Ba₄Nb₄O₁₁ (Cmmm) was studied in ML-DFT-r2SCAN, where its shear wave velocity equals 3.62 km s⁻¹.
Rh₂Sn (Pnma) was studied in ML-DFT-r2SCAN, where its shear wave velocity equals 2.44 km s⁻¹.
Within ML-r2SCAN+rVV10, Cs₂LaAgBr₃Cl₃ (Pm) is found to have a shear wave velocity of 1.36 km s⁻¹.
Rb₄Hf₅O₁₂ (P2₁/c) was studied in ML-DFT-r2SCAN, where its shear wave velocity equals 2.51 km s⁻¹.
Within ML-r2SCAN+rVV10, Hg3Se2Br2 (I213) is found to have a shear wave velocity of 1.000 km s⁻¹.
Within ML-DFT-r2SCAN, Sr₆Al₃Zn₈Sb₉Pd₄ (P4̄m2) is found to have a shear wave velocity of 2.08 km s⁻¹.
Bi12Pd6Sn (Im-3) was studied in ML-DFT-r2SCAN, where its shear wave velocity equals 1.28 km s⁻¹.
Within ML-DFT-r2SCAN, Sr₄In₅Ge₂ (P2/m) is found to have a shear wave velocity of 2.00 km s⁻¹.
Within ML-DFT-r2SCAN, V₂NiAsW₂ (P4/mcc) is found to have a shear wave velocity of 2.95 km s⁻¹.
PbC₁₀N₂F₈Br₂ (C2/m) was studied in ML-r2SCAN+rVV10, where its shear wave velocity equals 1.38 km s⁻¹.
Within ML-DFT-r2SCAN, Mg₆AlSb (P4/mmm) is found to have a shear wave velocity of 3.02 km s⁻¹.
Within ML-DFT-r2SCAN, CaB₄Ga (P2₁/m) is found to have a shear wave velocity of 5.44 km s⁻¹.